Learned estimates of DFT results for possibly hypothetical materials

We ran ML-r2SCAN on a neutral missing titanium atom (V_Ti) in TiTe2 (titanium(IV) telluride) (Fd-3m) (at the Ti-rich extreme) and found that its formation energy is 3.65 eV.
When a neutral missing oxygen atom (V_O) in AuO8Rb3Ru2 (P-3m1) (at the O-rich extreme) is calculated with ML-r²SCANh, the formation energy is 2.03 eV.
We ran ML-r²SCANh on a neutral N vacancy in Tc2N (P-31m) (N-rich) and found that its formation energy is 1.06 eV.
When a neutral missing selenium atom (V_Se) in AgS2ScSe6Zr3 (F-43m) (at the Se-rich extreme) is calculated with ML-r2SCAN, the formation energy is 2.76 eV.